Values estimated by a neural network (not simulated directly).

When monoclinic LuTeO4F (C2/m) is calculated with ML-r2SCAN shifted to the HSE06 gap, the estimated onset above band gap is 0.207 eV.
We ran ML-r2SCAN+rVV10 shifted to the HSE06 gap on Cs4K2U2CrS12 (P4/n) and found that its estimated onset above band gap is 0.075 eV.